Crystal & Symmetry & System & Method & Remark & Result \\
\hline
AgInW2O8 & P2/c & - & ML-r2SCAN0 & - & ε(0) 12.8 \\
TaSe$_{2}$/monolayer SnS & - & - & ML-r2SCAN+rVV10 & - & energy per unit area to separate the interface into unrelaxed slabs 0.38 J/m2 \\
Mn$_{3}$V$_{3}$AgO$_{15}$ & #107 & - & ML-r2SCAN+U & - & shear modulus μ 47.9 GPa \\
a-Si$_{0.51}$Al$_{0.49}$O$_{1.212}$N$_{0.362}$ & - & - & ML-r²SCAN & a learned potential made the glass & formation energy per atom -2.51 eV per atom \\
Ti$_{2}$SiH$_{2}$N$_{2}$O$_{4}$ & #2 & - & ML-r2SCAN and r2SCAN+rVV10 & - & electronic contribution to the dielectric constant 4.38 \\
Nd$_{2}$Cd$_{6}$S$_{9}$ & #157 & - & ML-r2SCAN and r2SCAN+rVV10 & - & ε(0) 11.1 \\
CaCuAs$_{2}$O$_{7}$ & #14 & temperature: 300 K & ML-r²SCAN & - & isotopically pure κ$_{ph}$ 2.41 W/(m·K) \\
(110) V$_{2}$MoRu surface & #225 & - & an ML model of the study of adsorption in HSE06+D4 (starting from r2SCAN's structures) & - & energy change on sulfur adsorption using the HSE06 hybrid functional with Grimme's D4 dispersion -3.42 eV \\
CaCuSbSe3 & P21/m & Se migration by the vacancy mechanism, charge: -2, path: the easiest & ML-HSE06 on a learned potential's paths & - & migration energy ΔE$_{m}$ 0.69 eV \\
ZrZn$_{2}$/GaN(000$\bar{1}$) Schottky contact & - & - & ML-r²SCAN & - & interfacial energy σ -0.31 J/m2 \\
BaMg$_{2}$RhH$_{8}$ & #166 & - & ML-r²SCAN & - & bulk modulus K 46.6 GPa \\
junction between SrSnO$_{3}$ and Ba$_{x}$Sr$_{1-x}$ZrO$_{3}$ (x = 0.5), (001) orientation, at the in-plane lattice constant of Ba$_{0.5}$Pb$_{0.5}$ZrO$_{3}$ & - & - & an ML model of a dielectric-dependent hybrid + SOC & this method failed a lab check & VBO (SrSnO$_{3}$ relative to Ba$_{0.5}$Sr$_{0.5}$ZrO$_{3}$) -0.09 eV \\
amorphous Ge23As20Se32Si25 & - & - & ML-r2SCAN+D3 & a learned potential made the glass & estimated band gap (tail states excluded) 1.50 eV \\
(110) SrCeMnCrO$_{6}$ surface & #4 & - & ML-r2SCAN+U+rVV10 & - & ionization energy 4.57 eV \\
Ti3Ir on amorphous Al2O3 & - & - & ML-r²SCAN & a learned potential made the glass; this method failed a lab check & WF_eff 3.73 eV \\
interface between Mg$_{3}$Nb and amorphous Al$_{2}$O$_{3}$, interfacial oxygen 4.5 nm⁻² & - & - & ML-r²SCAN & a learned potential made the glass; this method failed a lab check & WF_eff 3.34 eV \\
Sc$_{2}$Si$_{2}$O$_{7}$(010)/Sr$_{2}$PdO$_{3}$(001) heterojunction & - & - & ML-r2SCAN+rVV10 with HSE06 band edges & - & VBO (Sc$_{2}$Si$_{2}$O$_{7}$ relative to Sr$_{2}$PdO$_{3}$) -1.83 eV \\
Mg$_{3}$RhPd$_{2}$ & #225 & - & ML-HSE & - & estimated energy gap 0.00 eV \\
Ba2Zr3O8 & C2/m & - & ML-r²SCAN & - & hole effective mass 3.15 m_0 \\
(10$\bar{1}$3) CoWTe$_{4}$ surface & #194 & - & ML-r²SCAN & - & electron work function 4.75 eV \\
BaMgO$_{2}$ & #63 & interstitial Mg & ML-r2SCAN with HSE06 band edges & further charges may be stable & (+1/0) CTL above the VBM 4.63 eV \\
InGaN$_{2}$(100) [wurtzite (11-20)]/NbC(100) junction & - & - & ML-r2SCAN+rVV10 & this method failed a lab check & work of separation 2.18 J/m2 \\
HfSn$_{15}$S$_{32}$ & #166 & H interstitial defect & ML-HSE & further charges may be stable & (+1/0) CTL above the VBM 1.82 eV \\
Ca$_{2}$CuGa$_{3}$ & #25 & - & ML-r²SCAN & - & estimated energy gap 0.00 eV \\